* CrRu2Rh2 (R-3m), (0001) facet: ML-RPBE Cl adsorption energy (RPBE) -0.55 eV
* SrCa3GeSi (P2_1/m), (10-1) facet: ML-RPBE N adsorption energy (RPBE) -0.59 eV
* Hf2GaSb3 (P-4m2), (001) facet: ML-BEEF-vdW, on RPBE's structures ΔE_CO* (BEEF-vdW) -0.55 eV
* NaMo2(PO4)3 (R-3c), (01-12) surface: ML-RPBE O adsorption energy (RPBE) -0.07 eV
* face-centered cubic Pd, (111) facet: ML-DFT (r2SCAN) adsorption energy of H2O calculated with the r²SCAN functional -0.49 eV
* ZrScTa4C6 (R-3m), (10-17) surface: ML-DFT (r2SCAN) E_ad of F using r²SCAN -1.80 eV
* Cu2Ta4O11 (P1), (111) facet: ML-RPBE H adsorption energy (RPBE) 0.09 eV
* PrNi2Sb2 (P4/nmm), (112) surface: ML-RPBE E_ads of CO (RPBE) -1.51 eV
* Ir7Au6 (R-3m), (0001) surface: ML-DFT (r2SCAN) E_ad of O using r²SCAN 2.66 eV
* ZrSnS4 (Amm2), (100) facet: an ML model of the study of adsorption in HSE06 (starting from r2SCAN+rVV10's structures) energy of adsorption of CO from the Heyd–Scuseria–Ernzerhof (HSE06) functional -0.29 eV
* Ta6Ag16Al7 (Fm-3m), (110) facet: ML-RPBE E_ads of CO (RPBE) -2.08 eV
* tsumoite (BiTe), (01-12) facet: ML-DFT (r2SCAN) adsorption energy of CH3 calculated with the r²SCAN functional 1.17 eV